ML estimates for known or invented materials

ML-r2SCAN predicts that a (010)-oriented AgZnGaSe3 surface (space group Cc, No. 9) has a valence band maximum below the vacuum level of 5.82 eV.

ML-r2SCAN predicts that a (001)-oriented BaSiS3 surface (space group Pnma, No. 62) has a valence band maximum below the vacuum level of 5.42 eV.

ML-r2SCAN gives the (001) surface of GaAg2Ge2BO8 (space group P-1) a valence band maximum below the vacuum level of 6.21 eV.

ML-r²SCAN+rVV10 predicts that a (012)-oriented K6V2Sn4Pb3Br24 surface (space group P1, No. 1) has a valence band maximum below the vacuum level of 5.49 eV.